None of the values below was calculated or measured; each is a machine-learned estimate of what the named method would yield. Some random noise has been added.

Method: ML-estimated HSE06; property: binding energy (energy released when two neutral defects form a neutral pair); structure: a complex of As on the N sublattice and a single Bi atom replacing N at nearest-neighbour separation in β-Si3N4; value: -0.6 eV.
According to ML-estimated HSE06, the pair binding energy for a defect pair in monolayer WSe2 with one Cl atom in place of a host Se atom next to Cr at a site normally held by W (remark: all defects neutral) equals 1.7 eV.
Using ML-estimated HSE06, we find that the neutral complex binding energy for interstitial Al adjacent to Au at an interstitial site in GaSb is about 0.9 eV.
Turning to substitutional H on the O site as a nearest neighbour of an extra Mn atom between lattice sites in rutile TiO2, the ML-estimated HSE06 complex binding energy (sum of the two neutral formation energies minus that of the neutral pair) amounts to about 2.04 eV.
With ML-estimated HSE06, the binding energy (neutral pair relative to its separate neutral parts, positive if bound) for the N-on-O substitution and a single Ag atom replacing Sn in adjacent positions in the SnO2 (P42/mnm) lattice is about 0.9 eV.
The table lists the ML-estimated HSE06 pair binding energy (energy of the isolated neutral defects minus that of the neutral pair) for Ru occupying one Si site adjacent to an extra Ru atom between lattice sites in 3C-SiC as 2.5 eV.
Here the defect binding energy (pair and separate parts all uncharged, positive means bound) for B at an interstitial site as a nearest neighbour of a single Pd atom replacing Zn in wurtzite ZnO is given by ML-estimated HSE06 as 3.83 eV.
Note that the ML-estimated HSE06 binding energy (neutral pair relative to its separate neutral parts, positive if bound) for substitutional Mn and a vacancy side by side in C (Fd-3m) is about 4.7 eV.
Density functional theory with ML-estimated HSE06 puts the neutral-state binding energy for substitutional As on the N site and the Sr-on-Ga substitution in adjacent positions in the wurtzite GaN lattice at -0.2 eV.
Method: ML-estimated HSE06; property: binding energy (drop in energy from two distant neutral defects to one neutral pair); structure: Re substituting for Hf with a single N interstitial as its nearest neighbour in HfO2 (Pca21); value: about 2.5 eV.
Checked the ML-estimated HSE06 defect-pair binding energy (all species neutral, positive for attraction) for Zr at a site normally held by Si and vanadium at an interstitial site side by side in 4H-SiC and got 1.0 eV.
ML-estimated HSE06 | anatase TiO2 with a vacant Ti site sitting right next to the Ti vacancy | binding energy (cost of moving the two defects far apart, all species neutral) | 1.0 eV
Entry for substitutional Ti on the Cu site and an empty Cu lattice site in adjacent positions in the cuprite Cu2O lattice: ML-estimated HSE06 neutral complex binding energy = 2.0 eV.
